Formula & Symmetry & System & Method & Remark & Result \\
\hline
K9U3Si4O20F2 & P2/m & - & ML-r²SCAN+U & - & shear modulus 29 GPa \\
ZnIn$_2$TeSe$_3$ & P1 & N$_\text{Te}$ defect & ML-r²SCAN+rVV10 with HSE06 band edges & further charges may be stable & transition level above valence band (0/-1) 0.5 eV \\
KBaYSi$_2$O$_7$ & P2$_1$/c & Si diffusion via vacancies, ion charge: 2, path: the easiest & ML-HSE06 on a learned potential's paths & - & migration barrier 2.2 eV \\
BaSrSi$_2$Ag$_4$S$_8$ & Amm2 & (001) surface plane & ML-r2SCAN & - & surface energy 0.4 J/m2 \\
junction between GaAsSb (Sb fraction 0.8125) and GaAsSb (Sb fraction 0.9375), pseudomorphic on GaAs(110) & - & - & ML-HSE06 + SOC & this method failed a lab check & electron barrier from the first layer into the second 0.0 eV \\
junction between InGaP (In fraction 0.4375) and MgSSe (Se fraction 0.5), pseudomorphic on Ge(110) & - & - & ML-HSE06 + SOC & this method failed a lab check & hole barrier from the first layer into the second 1.6 eV \\
ZrAs$_2$ & P$\bar{4}$m2 & (100) surface plane & ML-r2SCAN & - & work function 4.4 eV \\
CdBeSe$_2$ & Pna2$_1$ & - & ML-r²SCAN+rVV10, quasi-harmonic to first order & - & mean linear thermal expansion at 300 K by r2SCAN 7 10⁻⁶/K \\
In$_4$Sb$_7$Se$_{17}$ & P3 & - & ML-r²SCAN+D4 & - & predicted band gap 0.0 eV \\
mercury in molybdenum at 400 K & - & - & ML-r2SCAN & - & free energy of segregation to grain boundaries -1.3 eV \\
Y$_4$Hf$_3$O$_{12}$ & C2 & V$_\text{Y}$ defect & ML-r²SCAN with HSE06 band edges & further charges may be stable & transition level above valence band (0/-1) 1.5 eV \\
CdInBH$_6$ & C2/c & - & ML-r2SCAN & - & electronic permittivity by r2SCAN 4.5 \\
CaAc$_2$Al$_{10}$O$_{19}$ & C2 & - & ML-r2SCAN & - & formation energy -3.4 eV/atom \\
Ta6Fe8Be15 & Fm-3m & - & ML-r2SCAN & - & formation energy -0.2 eV/atom \\
Ba$_3$CdO$_4$ & Cmmm & (201) surface plane & ML-r2SCAN & - & ionization energy 3.3 eV \\
Al$_2$GePtO$_4$ & R$\bar{3}$m & - & ML-r2SCAN & - & bulk modulus 207 GPa \\
MgBe(SeO$_4$)$_2$ & P$\bar{4}$ & - & ML-r2SCAN & - & formation energy -1.5 eV/atom \\
BaTiO$_3$(11$\bar{2}$0) (R3m)/SrBi$_2$Ta$_2$O$_9$(100) (Cmc2$_1$) & - & - & ML-r²SCAN+rVV10 with HSE06 band edges & - & valence offset (film less substrate) -0.1 eV \\
Ba$_7$Li$_2$In$_6$As$_2$Pd$_2$ & P4/nmm & V$_\text{Ba}$ (q = 0) defect, under barium-rich conditions & ML-r²SCAN+rVV10 & - & formation energy 2.3 eV \\
Zr$_2$BC & Cmcm & - & ML-PBEsol & - & phonon-limited resistivity at 300 K 28 μΩ cm \\
a-SiO$_2$/a-HfO$_2$ interface with Ca–La oxide interlayer (cation ratio 50:50, total cation dose 10.9×10¹⁴ cm⁻²) & - & - & ML-r2SCAN & a learned potential made the glass; this method failed a lab check; the HfO2 is largely crystalline & threshold shift -0.79 V \\
Tl(0001) on ThO$_2$(110) (fluorite structure) & - & - & ML-r²SCAN+rVV10 & this method failed a lab check & work of separation 0.7 J/m² \\
InBa on a-Al$_2$O$_3$, with 7 O/nm² at the interface & - & - & ML-r2SCAN & a learned potential made the glass & unrelaxed work of separation 2.3 J/m² \\
junction between GaAsSb (Sb fraction 0.0625) and AlAsP (P fraction 0.5), pseudomorphic on GaAs(001) & - & - & ML-HSE06 + SOC & this method failed a lab check & hole barrier from the first layer into the second 0.9 eV \\
Au$_4$Ge$_3$O$_{12}$ & Pc & Ge$_\text{Au}$ defect & ML-r²SCAN with HSE06 band edges & further charges may be stable & transition level above valence band (+1/0) 2.1 eV \\
Hg$_2$ZnSe$_3$ & Cc & H$_\text{i}$ defect & an ML model of the study of a defect (r²SCAN+rVV10, against HSE06's band edges) & further charges may be stable & defect's formation energy in mid-gap, under the growth that favours it 0.9 eV \\
monolayer WS2 on In(001) & - & - & ML-r²SCAN+rVV10 & - & unrelaxed work of separation 0.4 J/m² \\
Pb$_4$HfTi$_3$O$_{12}$ & I4mm & V$_\text{O}$ defect & ML-DD-RSH-CAM & further charges may be stable & transition level above valence band (+1/0) 3.5 eV \\
As & I4/mmm & dilute Te impurity & ML-r2SCAN & - & heat of solution from its element 0.3 eV \\
crystalline Ti$_3$HfN$_4$ on a-HfO$_2$ & - & - & ML-r2SCAN & a learned potential made the glass & unrelaxed work of separation 2.0 J/m² \\
Ce4Mg15Ni5 & Cmmm & (221) surface & ML-r2SCAN & - & surface energy 0.9 J/m2 \\
La$_3$Ti$_2$SiBN$_3$ & Cmcm & (151) surface plane & ML-PBEsol & - & work function 2.6 eV \\